Surrogate-model predictions

## I41/amd YSi2(001) on Pnnm CrB4(101)
surrogate r2SCAN+rVV10 results
interface separation energy: 2.34 J/m2

## tetragonal SnO<sub>2</sub> (101) on aragonite-type LaBO<sub>3</sub> (011)
surrogate r2SCAN+rVV10 results
interface separation energy: 1.12 J/m2

## cubic Mg<sub>2</sub>Sn (111) on cubic ZnSe (110)
surrogate r2SCAN+rVV10 results
interface separation energy: 0.59 J/m2

## zircon-type ZrSiO<sub>4</sub> (100) on trigonal Nd<sub>2</sub>O<sub>2</sub>S (0001)
surrogate r2SCAN+rVV10 results
interface separation energy: 1.37 J/m2

## tetragonal Ca<sub>4</sub>Sb<sub>2</sub>O (001) on tetragonal AgLaOS (001)
surrogate r2SCAN+rVV10 results
interface separation energy: 1.38 J/m2

## P63/mmc Ti3Al(20-21) on R-3m Ba3V2O8(01-15)
surrogate r2SCAN+rVV10 results
remark: this method failed a lab check: work of separation
interface separation energy: 2.11 J/m2

## Pca21 ZrO2(100) on P63mc ZnO(10-10)
surrogate r2SCAN+rVV10 results
interface separation energy: 1.82 J/m2

## cubic Sr<sub>3</sub>SnO (100) on B2 VTc (111)
surrogate r2SCAN+rVV10 results
interface separation energy: 2.36 J/m2